{"compound": "a-ZrO2–La2O3–TeO2 (66.7 mol% ZrO2, 25.8 mol% La2O3, 7.5 mol% TeO2)", "method": "ML-r²SCAN", "remark": "a learned potential made the glass", "static dielectric constant ε0": 23.9}
{"compound": "Sr4Ag3In", "space_group": "R-3m", "method": "ML-r²SCAN", "shear modulus G [GPa]": 15.6}
{"compound": "Ag3NbTe4", "space_group": "P-43m", "system": "neutral vacancy on the Te sublattice, Te-rich conditions", "method": "ML-r²SCAN+rVV10", "formation enthalpy [eV]": 2.88}
{"compound": "CsRbAuBr", "space_group": "R3m", "method": "ML-HSE", "estimated band gap [eV]": 3.65}